Machine-learning estimates, not calculations

At the ML-HSE06 level, S_O–Li_i in hafnium zirconate (Pc, No. 7) (an ordered alloy) shows a binding energy (positive if they attract) (between neutral defects) of 0.21 eV.

According to surrogate HSE06, F_P–Nb_Ga in gallium(III) phosphide has a binding energy (positive if they attract) (Fermi level at the conduction band's bottom) of 0.99 eV.

At the ML-predicted HSE06 level, H_i–N_i in beta-gallia shows a binding energy (positive if they attract) (H_i(+1) + N_i(+1) → H_i–N_i(+2)) of 0 eV.

At the surrogate HSE06 level, As on Si's site next to interstitial vanadium (V, which isn't a vacancy) in 4H-SiC (P63mc) shows a binding energy (positive if they attract) (As_Si(+1) + vanadium_i(+1) → As_Si–vanadium_i(+2)) of -0.25 eV.

According to ML-HSE06, Hf_Al–Mn_i in sapphire (aluminium oxide) has a binding energy (positive if they attract) (Hf_Al(0) + Mn_i(-1) → Hf_Al–Mn_i(-1)) of 1.56 eV.

At the ML-predicted HSE06 level, Lu_Hf–Be_i in baddeleyite-type hafnium dioxide shows a binding energy (positive if they attract) (Fermi level at mid-gap) of 0.67 eV.

According to ML-HSE06, F_Si–N_Si in elemental silicon has a binding energy (positive if they attract) (F_Si(0) + N_Si(0) → F_Si–N_Si(0)) of 3.06 eV.

According to ML-HSE06, N_O–K_i in anatase (titania) has a binding energy (positive if they attract) (Fermi level at the host's own trapped hole's level) of -2.2 eV.

According to surrogate HSE06, Nb_Sn–W_Sn in rutile stannic oxide (P4_2/mnm, No. 136) has a binding energy (positive if they attract) (Nb_Sn(+1) + W_Sn(0) → Nb_Sn–W_Sn(+1)) of 0.22 eV.

At the surrogate HSE06 level, Se_S–Si_S in 2H-molybdenum(IV) sulfide (P6_3/mmc, No. 194) shows a binding energy (positive if they attract) (Se_S(0) + Si_S(0) → Se_S–Si_S(0)) of 0.07 eV.

At the ML-predicted HSE06 level, C_N–W_Al in aluminium nitride shows a binding energy (positive if they attract) (C_N(-1) + W_Al(+2) → C_N–W_Al(+1)) of 2.24 eV.

According to ML-predicted HSE06, Be_Zr–C_Zr in m-zirconium oxide has a binding energy (positive if they attract) (Fermi level at mid-gap) of 0.84 eV.